Estimated by a model fitted to DFT

At the surrogate DFT-HSE06 level, Nb migration by the vacancy mechanism in CdTe (space group F-43m) (zinc-blende, on Cd's site, paired with a vacancy of Cd, charge -2) shows a migration barrier of 1.44 eV.

At the ML-predicted DFT-r2SCAN level, diffusion of the Si_{Al}-V_{Al} complex in AlAs (2- charge state) shows a migration barrier of 2.34 eV.

At the ML-estimated DFT-HSE06 level, Re migration by the vacancy mechanism in SiC (space group F-43m) (3C, on C's site, paired with a vacancy of C, charge +2) shows a migration barrier of 5.62 eV.

At the ML-predicted DFT-HSE06 level, N interstitial migration in Ga₂O₃ (space group C2/m) (β-phase, 1- charge state) shows a migration barrier of 1.32 eV.